formula  theory  remark  predicted Tauc gap [eV]
amorphous (WO3)0.4(SnO2)0.39(ZrO2)0.21  ML-r2SCAN with HSE06's shift  a learned potential made the glass; this method failed a lab check  3.95
amorphous Ge47Sb29Te9S15 (at.%)  ML-r2SCAN with HSE06's shift  a learned potential made the glass; this method failed a lab check  0.29